Surrogate-model predictions

compound  symmetry  system  functional  result
beta-silicon nitride  -  carbon-on-silicon substitution paired with an arsenic-on-nitrogen substitution  estimated HSE06  pair binding energy ((As_N–C_Si)⁺ from As_N⁺ + C_Si⁰, energy cost of separating the pair) 2.24 eV
monoclinic HfO2  P21/c  La on Hf's site next to interstitial F  ML-HSE06  pair binding energy ((La_Hf–F_i)⁺ from La_Hf⁰ + F_i⁺, energy cost of separating the pair) 1.68 eV
3C-silicon carbide  -  bismuth-on-silicon substitution paired with a gold-on-carbon substitution  estimated HSE06  pair binding energy (neutral pair from neutral constituents, energy cost of separating the pair) 1.94 eV